Estimated by a model fitted to DFT

At the ML-predicted r2SCAN level, I_Si with a neighbouring V_Si with charge +1 in 4H-SiC shows a diffusion barrier of 5.91 eV.

According to ML-estimated HSE06, the nearest-neighbour pair of O occupying one S site and Ti on the W sublattice in bulk 2H-WS2 has an energy gain upon O_S(0) + Ti_W(-2) → O_S–Ti_W(-2) of 0.29 eV.

At the ML-HSE06 level, Zn substituting for In beside As in place of one In atom in zinc-blende InP (remark: shallow levels aren't counted) shows a E_C − ε(0/-1) of 0.17 eV.

According to estimated HSE06, the nearest-neighbour pair of an interstitial H atom and the N monovacancy in orthorhombic Si2N2O has a pair binding energy at total charge -2 of 0.38 eV.

At the estimated HSE06 level, a complex of substitutional Ga on the O site and a single Mn atom replacing Ti at nearest-neighbour separation in rutile TiO2 in P42/mnm (remark: shallow levels aren't counted) shows a -1/-2 level, VBM-referenced of 2.72 eV.

At the estimated HSE06 level, the Na interstitial in the first coordination shell of La substituting for Hf in HfO2 in Pca21 shows a charge-neutral pair binding energy of 5.25 eV.

At the surrogate HSE06 level, Be on Al's site next to a vacancy of O in α-Al2O3 shows a E_B (neutral) of 3.97 eV.

According to ML-HSE06, the C_i-Cu_i pair in silicon (remark: shallow levels aren't counted) has a ε(+1/0) above the valence band maximum of 0.45 eV.